Rough figures, taken from calculations and perturbed at random

With approximate hybrid DFT (HSE06), we obtain for an yttrium–titanium defect pair (Y_Hf–Ti_Hf) in o-hafnium(IV) oxide (Pca21) a binding energy E_b (Ti_Hf^{×} + Y_Hf′ ⇌ (Ti_Hf-Y_Hf)′, positive = bound) of 0.11 eV.